Surrogate-model predictions

crystal	method	remark	work of interfacial separation [J m-2]
ZnO(101̄0) [P6₃mc] with an IrO₂(100) [P4₂/mnm] overlayer	ML-estimated r2SCAN+rVV10	this method failed a lab check: work of separation	1.16
Li(110) [Im3̄m] with a SrAg₅(101̄0) [P6/mmm] overlayer	ML-estimated r2SCAN+rVV10	-	1.62
Ni₃Se₂(112̄0) [R32] with a Ni(110) [Fm3̄m] overlayer	ML-estimated r2SCAN+rVV10	-	3.56
Ag₃Sn(100) [Pmmn] with a CoPt(100) [P4/mmm] overlayer	ML-estimated r2SCAN+rVV10	-	2.99